Task: estimate the ML-DFT (r2SCAN) result for a neutral Sr vacancy in Pd3Ga14Li6Sr3 (Pca21, No. 29) (Sr-rich growth conditions).
Answer: energy of formation 2.88 eV